Machine-learning estimates (not first-principles results).

SrCaZr2O6 (Pmc21, orthorhombic) by ML-r2SCAN → conduction-band effective mass 0.86 m_0
WMo3N8 (P-6m2, hexagonal) by ML-r2SCAN → conduction-band effective mass 0.79 m_0
Mo2NBr8 (F-43m, cubic) by ML-r2SCAN+U+rVV10 → conduction-band effective mass 4.9 m_0
KSbAg2 (C2/c, monoclinic) by ML-r2SCAN → conduction-band effective mass 0.264 m_0
Cs2GdGaI6 (Fm-3m, cubic) by ML-r2SCAN+rVV10 → conduction-band effective mass 5.3 m_0
Tl2Be3S4 (Fmmm, orthorhombic) by ML-r2SCAN → conduction-band effective mass 0.44 m_0
Li2Mg3As2O7Cl4 (C2/m, monoclinic) by ML-r2SCAN → conduction-band effective mass 0.58 m_0
GaAuO3 (R-3, rhombohedral) by ML-HSE06 with spin-orbit coupling where it matters, over all directions → conduction-band effective mass 1.45 m_0
CaLa2MoS6 (Pc, monoclinic) by ML-r2SCAN+U → conduction-band effective mass 2.74 m_0
NaMn2V2(PO4)3 (C2/c, monoclinic) by ML-r2SCAN+U → conduction-band effective mass 1.71 m_0
RbK2TlI4 (P2/m, monoclinic) by ML-r2SCAN+rVV10 → conduction-band effective mass 0.56 m_0
C3H10I3NO3Sr (C2, monoclinic) by ML-r2SCAN+rVV10 → conduction-band effective mass 1.06 m_0
Li2TiVO4 (P2/m, monoclinic) by ML-r2SCAN+U → conduction-band effective mass 1.59 m_0
C24H18N4O6SnS2 (P-1) by ML-r2SCAN+rVV10 → conduction-band effective mass 7.3 m_0
ZnBa9O10 (P-1, triclinic) by ML-r2SCAN+U → conduction-band effective mass 0.74 m_0
NaGa(TeO3)2 (Pnma, orthorhombic) by ML-r2SCAN → conduction-band effective mass 1.33 m_0
SrGeN2 (I-42d, tetragonal) by ML-r2SCAN → conduction-band effective mass 0.30 m_0
CaMg2F8 (I-4, tetragonal) by ML-r2SCAN → conduction-band effective mass 10.1 m_0
La4N2TeSe2 (C2/m) by ML-r2SCAN+rVV10 → conduction-band effective mass 0.90 m_0
C7H10Cl2O5 (P21) by ML-r2SCAN+rVV10 → conduction-band effective mass 9.2 m_0
Tl2RaS2 (R-3m, rhombohedral) by ML-HSE06 with spin-orbit coupling where it matters, over all directions → conduction-band effective mass 0.45 m_0
Sr2TeSe (P4/mmm, tetragonal) by ML-r2SCAN+rVV10 → conduction-band effective mass 0.37 m_0
TlCu2VO6 (P-1, triclinic) by ML-r2SCAN → conduction-band effective mass 3.9 m_0
C8H2CdBr2O4 (P21/c, monoclinic) by ML-r2SCAN+rVV10 → conduction-band effective mass 5.4 m_0
TeTa(PO4)3 (P1, triclinic) by ML-r2SCAN → conduction-band effective mass 1.95 m_0
Cu5Ta3O10 (C2/m, monoclinic) by ML-r2SCAN+U → conduction-band effective mass 1.87 m_0
CsTiSbO4 (P21/m, monoclinic) by ML-r2SCAN+rVV10 → conduction-band effective mass 2.10 m_0
Ca2(HF)3(AsF6)(BF4)2F (P63/mmc) by ML-r2SCAN → conduction-band effective mass 4.1 m_0
C14H9Cl2NO5 (P-1, triclinic) by ML-r2SCAN+rVV10 → conduction-band effective mass 8.4 m_0
Bi12RuO20 (I23, cubic) by ML-r2SCAN, without spin-orbit coupling, over all directions → conduction-band effective mass 1.15 m_0
NaPb2LaSe4 (I4/mmm, tetragonal) by ML-r2SCAN+rVV10 → conduction-band effective mass 0.201 m_0
In2NpI4Br2 (C2/m, monoclinic) by ML-r2SCAN+rVV10 → conduction-band effective mass 10.7 m_0